crystal & symmetry & system & functional & remark & result \\
\hline
glassy GeSiSe (atomic ratio Ge:Si:Se = 19:19:62) & - & - & ML-r2SCAN+D3 & a learned potential made the glass & predicted gap without tail states 2.0 eV \\
(102)-oriented Li$_{2}$La$_{2}$Ta$_{3}$Se$_{6}$S$_{3}$ surface & Amm2, no. 38 & - & ML-r2SCAN+rVV10 & - & work function 4.2 eV \\
glassy SiAsTeS (atomic ratio Si:As:Te:S = 14:37:10:39) & - & - & ML-r2SCAN+D3 & a learned potential made the glass & formation energy -0.2 eV/atom \\
Sc$_{2}$O$_{3}$ & R$\bar{3}$c, no. 167 & $\mathrm{Mg_{Sc}}$ & ML-r²SCAN & further charges may be stable & transition level above valence band (0/-1) 0.8 eV \\